Predictions of a model fitted to DFT for materials that may not exist (not first-principles results).

With ML-r²SCAN+rVV10, we obtain for the (100) surface of SnIr (F-43m) a surface energy of 1.44 J/m2.
Calculations on VZn2Al8 (C2/m) with ML-DFT (r2SCAN) yield a formation energy of -0.05 eV/atom.
Calculations on LaSc2AsS6 (R3) with ML-DFT (r2SCAN) (remark: without LO-TO splitting) yield a highest zone-center phonon of 345 cm-1.
With ML-DFT (r2SCAN), we obtain for Ir8InAg2 (C2/m) a plasma frequency of 3.44 eV.